Surrogate-model predictions

{"formula": "C1 Si1", "sg": "P63mc, no. 186", "case": "interstitial Cu (Cu_i) diffusion, 4H, +2 charge state", "xc": "estimated DFT (r2SCAN)", "migration barrier [eV]": 1.7}
{"formula": "diamond cubic Si", "sg": "Fd-3m", "case": "Ca on Si's site next to interstitial Ni", "xc": "surrogate hybrid DFT (HSE06)", "remark": "shallow levels aren't counted", "transition level above valence band (+1/0) [eV]": 0.26}
{"formula": "α-Al2O3", "sg": "R-3c, no. 167", "case": "defect pair of Ge at the Al position and K at the Al position", "xc": "ML-estimated hybrid DFT (HSE06)", "remark": "shallow levels aren't counted", "transition level above valence band (0/-1) [eV]": 1.56}
{"formula": "monoclinic HfO2", "sg": "P21/c, no. 14", "case": "defect pair of As at the O position and N at the O position", "xc": "estimated hybrid DFT (HSE06)", "remark": "shallow levels aren't counted", "transition level below conduction band (+1/0) [eV]": 2.98}
{"formula": "wurtzite GaN", "sg": "P63mc", "case": "La on Ga's site next to interstitial Cl", "xc": "ML-predicted hybrid DFT (HSE06)", "remark": "shallow levels aren't counted", "transition level above valence band (+1/0) [eV]": 2.33}
{"formula": "ordered Hf0.5Zr0.5O2", "sg": "Pc, no. 7", "case": "defect pair of Be at the Zr position and Cu at the Zr position, ordered alloy structure", "xc": "ML-estimated hybrid DFT (HSE06)", "binding energy (positive if they attract) (Be_Zr(-1) + Cu_Zr(-1) → Be_Zr–Cu_Zr(-2)) [eV]": 1.09}
{"formula": "monoclinic ZrO2", "sg": "P21/c, no. 14", "case": "defect pair of Cl at the O position and Nb at the Zr position", "xc": "ML-hybrid DFT (HSE06)", "binding energy (positive if they attract) (Cl_O(+1) + Nb_Zr(0) → Cl_O–Nb_Zr(+1)) [eV]": 0.29}
{"formula": "zinc-blende InP", "sg": "F-43m", "case": "Te on P's site next to interstitial O", "xc": "ML-hybrid DFT (HSE06)", "binding energy (positive if they attract) (Te_P(+1) + O_i(0) → Te_P–O_i(+1)) [eV]": -0.01}